Values estimated by a neural network for possibly hypothetical materials (not first-principles results)

We ran ML-r2SCAN meta-GGA on Ba9Yb2Lu4Cu6Pt3O30 (P2_1/c, no. 14) (remark: without LO-TO splitting) and found that its top optical phonon is 696 cm-1.
We ran ML-r2SCAN meta-GGA on Sc5Tl7Pd (I4, no. 79) (remark: without LO-TO splitting) and found that its top optical phonon is 198 cm-1.
When Y4ScAs5 (I4/m, no. 87) is calculated with ML-r2SCAN meta-GGA (remark: without LO-TO splitting), the top optical phonon is 226 cm-1.
We ran ML-r2SCAN meta-GGA on NaCdAlP2 (P2/m) (remark: without LO-TO splitting) and found that its top optical phonon is 401 cm-1.
We ran ML-r2SCAN+rVV10 on AcYSb6Se12 (P21/m) (remark: without LO-TO splitting) and found that its top optical phonon is 227 cm-1.
We ran ML-r2SCAN meta-GGA on CaB12Se12 (P31c, no. 159) (remark: without LO-TO splitting) and found that its top optical phonon is 959 cm-1.
When SrBeCdSb2 (Cmc2_1, no. 36) is calculated with ML-r2SCAN+rVV10 (remark: without LO-TO splitting), the top optical phonon is 433 cm-1.
We ran ML-r2SCAN+U on LaFe3(AlO3)4 (R32, no. 155) (remark: without LO-TO splitting) and found that its top optical phonon is 764 cm-1.
We ran ML-PBEsol+U on MnTeO5 (P2_1/c, no. 14) (remark: without LO-TO splitting) and found that its top optical phonon is 804 cm-1.
We ran ML-HSE06+D3 on RuP (F-43m, no. 216) (remark: without LO-TO splitting) and found that its top optical phonon is 421 cm-1.
We ran ML-PBEsol+U on B3OF5 (C2/m) (remark: without LO-TO splitting) and found that its top optical phonon is 1511 cm-1.
We ran ML-r2SCAN meta-GGA on Cu4NiPd6 (P-3m1, no. 164) (remark: without LO-TO splitting) and found that its top optical phonon is 243 cm-1.
When PbCaO3 (P4mm, no. 99) is calculated with ML-r2SCAN meta-GGA (remark: without LO-TO splitting), the top optical phonon is 588 cm-1.
When BaCuO2 (Cmcm, no. 63) is calculated with ML-r2SCAN+U (remark: without LO-TO splitting), the top optical phonon is 563 cm-1.
When Cs2HgI4·H2O (Pbam, no. 55) is calculated with ML-r2SCAN meta-GGA (remark: without LO-TO splitting), the top optical phonon is 3373 cm-1.
When Pb2ZnSbO6 (P-1, no. 2) is calculated with ML-r2SCAN meta-GGA (remark: without LO-TO splitting), the top optical phonon is 676 cm-1.
When Ge3Cu (P4/mmm, no. 123) is calculated with ML-r2SCAN meta-GGA (remark: without LO-TO splitting), the top optical phonon is 240 cm-1.
We ran ML-r2SCAN meta-GGA on MgBiSbO6 (P4_2nm, no. 102) (remark: without LO-TO splitting) and found that its top optical phonon is 739 cm-1.
We ran ML-r2SCAN meta-GGA on D03 Fe3Ge (remark: without LO-TO splitting) and found that its top optical phonon is 268 cm-1.
We ran ML-r2SCAN+rVV10 on BaMgMoO5 (P2_12_12_1, no. 19) (remark: without LO-TO splitting) and found that its top optical phonon is 895 cm-1.
When TlCuAsO4 (C2/c) is calculated with ML-r2SCAN meta-GGA (remark: without LO-TO splitting), the top optical phonon is 864 cm-1.
When RhSc2O4I (P4/mmm, no. 123) is calculated with ML-r2SCAN meta-GGA (remark: without LO-TO splitting), the top optical phonon is 661 cm-1.
We ran ML-r2SCAN+rVV10 on La2OS2 (Pnma) (remark: without LO-TO splitting) and found that its top optical phonon is 468 cm-1.
When CdSbO4 (C2/c, no. 15) is calculated with ML-r2SCAN meta-GGA (remark: without LO-TO splitting), the top optical phonon is 777 cm-1.
When Al3AgBiP3W2O20 (P2_1/c, no. 14) is calculated with ML-r2SCANh (remark: without LO-TO splitting), the top optical phonon is 1189 cm-1.
We ran ML-r2SCAN meta-GGA on PbHfSi2O7 (P4/mmm, no. 123) (remark: without LO-TO splitting) and found that its top optical phonon is 1082 cm-1.
We ran ML-r2SCAN meta-GGA on SrAg(SO4)2 (P-1) (remark: without LO-TO splitting) and found that its top optical phonon is 1199 cm-1.
We ran ML-r2SCAN+U on MnCuSi5O11 (F222, no. 22) (remark: without LO-TO splitting) and found that its top optical phonon is 1204 cm-1.
When ordered Ba0.75Sr0.25Si0.5Ge0.5S3 (P-3m1, no. 164) is calculated with ML-r2SCAN meta-GGA (remark: without LO-TO splitting), the top optical phonon is 562 cm-1.
We ran ML-r2SCAN meta-GGA on Ba2SbO2SI (P2_1/m, no. 11) (remark: without LO-TO splitting) and found that its top optical phonon is 620 cm-1.
We ran ML-HSE06 hybrid DFT on TlPa(BO3)2 (C2/c, no. 15) (remark: without LO-TO splitting) and found that its top optical phonon is 1347 cm-1.
We ran ML-r2SCAN+U on LiLa2TiO6 (P2_1/c, no. 14) (remark: without LO-TO splitting) and found that its top optical phonon is 653 cm-1.